Properties predicted by machine learning for possibly hypothetical materials (not calculations).

Compound & Space group & System & Functional & Remark & Result \\
\hline
MgPtF6 & R-3 & - & ML-HSE & - & electronic permittivity 2.5 \\
Ba$_{3}$Au$_{2}$Sb$_{2}$(001) & C2/m & - & ML-r2SCAN+rVV10 & - & work function 2.8 eV \\
1L-ZrSe$_{3}$ supported on Ir (110) & - & - & ML-r2SCAN+rVV10 with HSE06 band edges & this method failed a lab check & electron barrier 0.3 eV \\
In$_{0.1875}$Al$_{0.8125}$As$_{0.6875}$P$_{0.3125}$/Ga$_{0.5}$Al$_{0.5}$Sb, coherently strained to (001)-oriented In$_{0.125}$Ga$_{0.875}$As & - & - & ML-HSE06 + spin-orbit coupling & this method failed a lab check & hole barrier from the first layer into the second -1.4 eV \\
Rb$_{4}$B$_{6}$W$_{5}$Sb$_{6}$ & R3 & - & ML-r²SCAN & - & mean lattice thermal conductivity with one isotope of each element at 300 K by the Boltzmann equation in r2SCAN 2.8 W/(m K) \\
largely disordered Ir$_{3}$La/ZrO$_{2}$ interface & - & - & ML-r²SCAN & a learned potential made the glass & unrelaxed work of separation 3.5 J/m² \\
melt-quenched amorphous (HfO$_{2}$)$_{0.695}$(SiO$_{2}$)$_{0.253}$(Y$_{2}$O$_{3}$)$_{0.053}$ & - & - & ML-r2SCAN with HSE06's shift & a learned potential made the glass; this method failed a lab check & predicted Tauc gap 5.7 eV \\
Hf5Zr14Ta14Re24Ru7 & Cm & (010) surface & an ML model of the study of adsorption in HSE06 (starting from r2SCAN's structures) & - & adsorption energy of H by HSE06 -1.3 eV \\
LaSbS & I4/mmm & - & ML-r2SCAN+rVV10 & - & formation energy -1.8 eV/atom \\
NdCu2Si2 & I4/mmm & - & ML-r²SCAN & - & formation energy -0.6 eV/atom \\
YTaS$_{4}$ & I4$_{1}$/amd & - & ML-r2SCAN+rVV10 & - & formation energy -1.6 eV/atom \\
BeAlF$_{5}$ & C2/c & fluorine diffusing interstitially, ion charge: -1, path: the easiest & ML-r2SCAN on a learned potential's paths & - & migration barrier 0.2 eV \\
Zn$_{0.375}$Mg$_{0.625}$Se$_{0.625}$Te$_{0.375}$/Al$_{0.125}$Ga$_{0.875}$As$_{0.3125}$Sb$_{0.6875}$, coherently strained to (001)-oriented InAs & - & - & ML-HSE06 + spin-orbit coupling & this method failed a lab check & hole barrier from the first layer into the second -1.4 eV \\
melt-quenched amorphous Ge$_{2}$Si$_{3}$Te$_{67}$S$_{28}$ (at.%) & - & - & ML-r2SCAN with HSE06's shift & a learned potential made the glass; this method failed a lab check & predicted Tauc gap 0.6 eV \\
ZrRu on β-Ga2O3(001) & - & - & ML-r2SCAN with HSE06 band edges & this method failed a lab check & electron barrier -0.1 eV \\
V$_{2}$Pd$_{9}$Cu & P4/mmm & - & ML-r²SCAN & - & shear modulus 69 GPa \\
Au$_{2}$VSb(11$\bar{2}$) & C2/m & - & ML-r²SCAN & - & work function 4.6 eV \\
Cd (0001) in contact with CdF$_{2}$ (110) & - & - & ML-r2SCAN+rVV10 with HSE06 band edges & - & electron barrier 0.5 eV \\
Tl2PdAs2Se6 & P-3 & (10-11) surface & ML-r2SCAN+rVV10 & - & ionization energy 5.2 eV \\
Be$_{8}$Cd$_{7}$PbSn$_{16}$O$_{32}$(211) & P$\bar{4}$ & - & ML-r²SCAN & - & surface energy 0.6 J/m2 \\
Mg$_{8}$Hg$_{15}$GeSe$_{16}$S$_{8}$ & P1 & - & ML-HSEsol & - & formation energy -0.6 eV/atom \\
Zn$_{6}$S$_{7}$Se$_{5}$ & P1 & - & ML-r2SCAN+U & - & formation energy -0.6 eV/atom \\
Ge$_{0.6875}$Si$_{0.3125}$/GaAs, coherently strained to (001)-oriented GaAs & - & - & ML-HSE06 + spin-orbit coupling & this method failed a lab check & hole barrier from the first layer into the second 0.3 eV \\
Mg$_{15}$BeSnGe$_{15}$As$_{32}$(01$\bar{1}$) & P1 & - & ML-r²SCAN & - & surface energy 0.7 J/m2 \\